Estimated by a model fitted to DFT

quartz-type GeO2, Ca on Ge's site next to F on O's site / ML-HSE06 (remark: shallow levels aren't counted) / 0/-1 level relative to the VBM 1.95 eV
NiSi2, vacancy-assisted Pd on Si sites (with V_Si), fluorite-type / ML-r2SCAN / rate-limiting migration barrier 1.78 eV
polar orthorhombic HfO2, nearest-neighbour configuration of substitutional Be on the Hf site and substitutional W on the Hf site / ML-HSE06 / binding energy associated with Be_Hf(-2) + W_Hf(-1) → Be_Hf–W_Hf(-3) -0.07 eV
wurtzite ZnO, S on O's site next to Sb on Zn's site / estimated HSE06 (remark: shallow levels aren't counted) / +3/+2 ionization level above the VBM 1.5 eV
zinc-blende InP, C on the P sublattice paired with Be substituting for In at nearest-neighbour distance / surrogate HSE06 / energy lowering upon pairing, Be_In(-1) + C_P(-1) + 4 h⁺ → Be_In–C_P(+2) 0.4 eV
corundum (Al2O3), As on Al's site next to interstitial F / ML-predicted HSE06 (remark: shallow levels aren't counted) / (+1/0) level measured from the valence band maximum 4.14 eV
bixbyite In2O3, Sc_In-V_In pair / estimated HSE06 / binding energy of the +1 complex 0.47 eV
2H-MoS2, complex of tin in place of one molybdenum atom and a vacant sulfur site / ML-predicted HSE06 / binding energy (Fermi level at the valence band's top) 0.76 eV
3C-SiC [F-43m], Zn at a site normally held by Si as a nearest neighbour of S substituting for C / surrogate HSE06 / Fermi-level-dependent binding energy at mid-gap 2.67 eV
zinc-blende GaP [F-43m], O atom occupying a P site beside a Lu_Ga substitution / ML-predicted HSE06 / charge-neutral pair binding energy 0.97 eV
AlN, Al-site Re with an adjacent Al vacancy carrying total charge +1, wurtzite / ML-r2SCAN / long-range migration barrier 3.32 eV
tetragonal rutile SnO2, interstitial Co next to interstitial N / ML-estimated HSE06 / neutral binding energy 1.65 eV